Machine-learning estimates, not calculations

Formula & Functional & Remark & Result \\
\hline
NiAl(110) with a MoC(11$\bar{2}$0) overlayer & ML-r²SCAN+rVV10 & - & interface separation energy 3.3 J/m^2 \\
LaMg$_3$(111) with a Co$_2$AlSi$_2$(0001) overlayer & ML-r²SCAN+rVV10 & - & interface separation energy 3 J/m^2 \\
RuO$_2$(101) with a NbAu$_2$(10$\bar{1}$0) overlayer & ML-r²SCAN+rVV10 & - & interface separation energy 4.8 J/m^2 \\
P6/mmm CoSn(10-10) on R-3m KDyS2(0001) & ML-r²SCAN+rVV10 & this method failed a lab check: work of separation & interface separation energy 0.3 J/m^2 \\
MgNb$_2$O$_6$(100) with a BaMg$_2$Sb$_2$(0001) overlayer & ML-r²SCAN+rVV10 & - & interface separation energy 1.5 J/m^2 \\
Fm-3m LiI(110) on I-42d CdSnP2(101) & ML-r²SCAN+rVV10 & - & interface separation energy 0.4 J/m^2 \\
NbGe$_2$(0001) with a LaB$_6$(111) overlayer & ML-r²SCAN+rVV10 & - & interface separation energy 2.3 J/m^2 \\
SiC$_2$N$_4$(100) with a V$_3$S(100) overlayer & ML-r²SCAN+rVV10 & this method failed a lab check: work of separation & interface separation energy 1.8 J/m^2 \\
TaB(001) with an Ir$_2$Si(001) overlayer & ML-r²SCAN+rVV10 & - & interface separation energy 5.1 J/m^2 \\
rhombohedral perovskite-structured LaAlO$_3$(10$\bar{1}$4)–Re(0001) interface & ML-r²SCAN+rVV10 & this method failed a lab check: a work of adhesion's change between two substrates & work of interfacial separation per unit area 1.5 J/m^2 \\
CsN$_3$(110) with a PrH$_2$(111) overlayer & ML-r²SCAN+rVV10 & this method failed a lab check: work of separation & interface separation energy 0.1 J/m^2 \\
ThGe(100) with a CuAl(11$\bar{2}$) overlayer & ML-r²SCAN+rVV10 & - & interface separation energy 2 J/m^2 \\
anti-anatase-structured Mo$_2$N(001)–Ca(111) interface & ML-r²SCAN+rVV10 & this method has passed no lab check, and failed one on pairs that react & work of interfacial separation per unit area 1.8 J/m^2 \\
Sr$_3$BiN(110) with a body-centered cubic W(100) overlayer & ML-r²SCAN+rVV10 & this method failed a lab check: work of separation & interface separation energy 1.1 J/m^2 \\
I41/amd Mo2N(101) on Fm-3m KCl(100) & ML-r²SCAN+rVV10 & this method failed a lab check: work of separation & interface separation energy 0.8 J/m^2 \\
LaPt$_2$(111) with a LaCu$_2$(0001) overlayer & ML-r²SCAN+rVV10 & - & interface separation energy 2.6 J/m^2 \\